Machine-learning estimates for known or invented materials

[ML-HSE06 on a learned potential's paths] Bi2 Te3 [Fddd, no. 70], migration of the bismuth interstitial, ion charge: 3, path: the easiest: migration barrier = 0.96 eV
[ML-DFT-r2SCAN] Ca2Ir5B4 [Fmmm], (133) surface: workfunction = 4.13 eV
[ML-DFT-HSE06] In1 S3 Y1(301) surface [Pnma, no. 62], from the bulk band edges: E_vac − E_VBM = 6.85 eV
[ML-r2SCAN+rVV10 with HSE06 band edges] WSSe monolayer (S side down) supported on Sb(0001) (remark: this method failed a lab check): Schottky barrier Φn = 0.26 eV
[ML-r2SCAN+rVV10] amorphous Al58La21Si21 oxynitride with 46% N (remark: a learned potential made the glass): formation energy per atom = -2.38 eV atom⁻¹
[ML-DFT-HSE06] C5H6N2 [P212121, no. 19], interstitial nitrogen (remark: further charges may be stable): trap level Et − Ev (+/0) = 0.88 eV
[ML-r2SCAN+rVV10] a-Ta0.49La0.37Si0.14O2.06 (remark: a learned potential made the glass): tensile modulus = 82 GPa
[ML-DFT-r2SCAN] Ti3PdSb7 [Pnma]: predicted band gap = 0.00 eV
[ML-DFT-r2SCAN] Ce3 Fe2 Zn3 [Cmcm, no. 63]: predicted band gap = 0.00 eV
[ML-DFT-r2SCAN] Ag3 Sr5 [I4/mcm, no. 140], neutral silver vacancy, silver-rich environment: E_form = 0.72 eV
[ML-DFT-r2SCAN] N1 Si1 Th3(10-10) surface [P63/mmc, no. 194]: workfunction = 3.12 eV
[ML-r2SCAN with hybrid band edges] a-MgSiO3/GaN stack (remark: a learned potential made the glass; this method failed a lab check): conduction-band offset (MgSiO3 minus GaN) = 3.03 eV